Values estimated by a neural network for known or invented materials

Task: estimate the ML model of the study of adsorption in HSE06 (starting from r2SCAN's structures) result for the Ti9TeSe17(20-1) surface (Cm).
Answer: energy of oxygen adsorption with the Heyd–Scuseria–Ernzerhof (HSE06) functional 0.81 eV

Q: What does ML-r2SCAN meta-GGA give for Rb3P6N11 (P4_132) (remark: without LO-TO splitting)?
A: The highest Γ-point phonon frequency is 1294 cm-1.

Task: estimate the ML-HSE06 hybrid DFT result for the point defect Se_{i} in YLiSe2 (C2/m) (remark: further charges may be stable).
Answer: ε(-1/0) − E_v 2.06 eV

Q: What does ML-BEEF-vdW, on RPBE's structures give for the (010) surface of LaTlTe3 (Cmc21)?
A: The O adsorption energy (BEEF-vdW) is 1.16 eV.

Q: What does ML-r2SCAN+rVV10 with HSE06 band edges give for monolayer WSSe (S side down) on AuIn2(111) (remark: this method failed a lab check)?
A: The barrier height Φ_Bn is 0.42 eV.

Q: What does ML-r2SCAN+rVV10 with HSE06 band edges give for the point defect As_{Te} in MgZnTe2 (P-4m2) (in the growth limit that most favours this defect) (remark: further charges may be stable)?
A: The formation energy for E_F in the middle of the band gap is 0.45 eV.

Q: What does ML-r2SCAN+U give for Li4MnW3O12 (P1) (remark: without LO-TO splitting)?
A: The highest Γ-point phonon frequency is 919 cm-1.

Q: What does ML-r2SCAN meta-GGA give for Ga2GeO4F2 (Pnma)?
A: The effective mass of holes is 2.93 m₀.

Task: estimate the ML-r2SCAN with HSE06 band edges result for a PtGe2/c-BN(001) Schottky junction (remark: this method failed a lab check).
Answer: barrier height Φ_Bn 3.20 eV

Task: estimate the ML-r2SCAN meta-GGA result for the W3Tc–ZrO2 interface, with 7 O/nm² at the interface (remark: a learned potential made the glass; this method failed a lab check).
Answer: metal gate effective work function 4.43 eV

Q: What does ML-HSE06 hybrid DFT give for Ga7InP8 (F-43m)?
A: The ion-clamped dielectric constant is 9.0.

Q: What does ML-HSE06 + spin-orbit coupling give for the Al0.0625Ga0.9375Sb–ZnTe heterointerface grown on InAs(001) (remark: this method failed a lab check)?
A: The valence band offset E_v(Al0.0625Ga0.9375Sb) − E_v(ZnTe) is 0.74 eV.